Estimates for ideal, clean interfaces

Task: estimate the surrogate r2SCAN+rVV10 result for I4/mcm Ta2Ni(211) on Pm-3m HoHg(110).
Answer: work of separation 3.15 J/m²

Q: What does surrogate r2SCAN+rVV10 give for Ti2GaN(0001) [P63/mmc] on Al4CO4(110) [Cmc21] (remark: this method failed a lab check: work of separation)?
A: The work of separation is 1.78 J/m².

Task: estimate the surrogate r2SCAN+rVV10 result for F-43m BeTe(110) on Pnma SrIn2O4(100).
Answer: work of separation 1.18 J/m²

Task: estimate the surrogate r2SCAN+rVV10 result for Mg(0001) deposited on CaZrO3(001) (orthorhombic perovskite structure) (remark: this method failed a lab check: a work of adhesion's change between two substrates).
Answer: work of separation 0.95 J/m²